Estimates, from a fitted model

# ML-estimated elastic constant C11 [GPa]; ML-estimated total thermal conductivity [W/m·K]
ZnSiTeO5 = 125 1.6
Si₃As₄ = 83 9
YMn2CN2 = 246 6.7
ErCo₂Ga₂C = 246 9
TiAlSi₂ = 238 35
In₃GaAs₂Te₃ = 62 1.6
C₀.₉₆₄Nb₀.₉Ta₀.₁ = 664 48
Sr(BrO₃)₂ = 56 1.6